| compound | symmetry | system | theory | remark | result |
|---|---|---|---|---|---|
| Mo₃Ge on Si (111) | - | - | ML-r²SCAN | - | interface energy 0.93 J/m² |
| C₁₆H₁₂Br₂N₄O | Fdd2, no. 43 | - | ML-HSE | - | predicted band gap 3.82 eV |
| HfRb₂Te₃ | P2₁/c, no. 14 | - | ML-r²SCAN+rVV10 | - | mean lattice thermal conductivity with one isotope of each element at 300 K by the Boltzmann equation in r2SCAN 0.44 W/(m K) |
| amorphous Te-La-Ga-O (cation ratio Te:La:Ga = 45:29:26) | - | - | ML-r²SCAN+rVV10 | a learned potential made the glass | density 5.58 g/cm³ |
| TiAl2Ga6Ni6Au | P2/m | (001) surface | ML-r²SCAN | - | surface energy 0.81 J/m² |
| GaMgLiF₆ | P1, no. 1 | - | ML-r²SCAN | - | mean lattice thermal conductivity with one isotope of each element at 300 K by the Boltzmann equation in r2SCAN 4.8 W/(m K) |
| W₂CoTi₆N₉ | Cmm2, no. 35 | - | ML-r²SCAN | - | predicted band gap 0.00 eV |
| Cd₅Te₄S | P3m1, no. 156 | - | ML-r²SCAN+rVV10 | - | hole mass 0.70 m_e |